These calculated values have been blurred a little, so none is exact.

Approximate r2SCAN+rVV10 with HSE06 band edges conduction band lineup (ZnTe measured from RbLuO2) for the ZnTe(110) [F-43m]/RbLuO2(10-14) [R-3m] heterojunction: -2.11 eV.
With exchange and correlation described by approximate r²SCAN, the ΔE for impurity transfer (bulk Si → bulk GaP) for interstitial O at the GaP/Si(001) interface (1.69×10¹⁴ per cm²) is 1.5 eV.
According to approximate r²SCAN, the E_seg at the most stable site for Pt dissolved in Cu at 500 K equals about -0.3 eV.
In this work, the E_mig within the (0 0 1) plane for germanium hopping between interstitial positions in 4H-SiC (q = +2) at the approximate r²SCAN level is 2.21 eV.
For the E_bind (Fermi energy at the valence band edge, > 0 is attractive) of the hydrogen-fluorine pair (H_i–F_O) in cassiterite (SnO2), approximate HSE06 yields about -0.36 eV.
Within the approximate r²SCAN approximation, the partition energy in In0.5Ga0.5P relative to GaAs for the In0.5Ga0.5P/GaAs(001) heterojunction with an interfacial H interstitial (1.56×10¹⁴ per cm²) takes the value -0.20 eV.
With approximate r²SCAN, the segregation energy per defect for the Cl-decorated Σ3(111) GB in Rh (interstitial position 1) is -2.5 eV.
For a system consisting of the oxygen-oxygen pair (O_i–O_i) in monoclinic ZrO2 (P2_1/c), the approximate HSE06 (2+/+) CTL above the VBM is 1.5 eV.
The approximate r²SCAN prediction for the E_a for diffusion of Cr migration by the vacancy mechanism in Rh (Fm-3m, fcc, on Rh's site, paired with a vacancy of Rh) is 3.7 eV.
If approximate r2SCAN+rVV10 with HSE06 band edges is used for 1L-BiOCl/1L-PbFI, the resulting conduction band lineup (BiOCl measured from PbFI) is -0.5 eV.
The approximate r2SCAN+rVV10 with HSE06 band edges functional places the hole barrier height for the Hf(10-10) [P6_3/mmc]/LiTa3O8(010) [C2/c] interface (remark: this method failed a lab check: a barrier's change between two metals on one substrate) at about 4.7 eV.
If you need the upper bound on the migration barrier in the (0 1 0) plane for boron hopping between interstitial positions in ordered ferroelectric HfZrO4 (q = -1), approximate r²SCAN gives 1.88 eV.
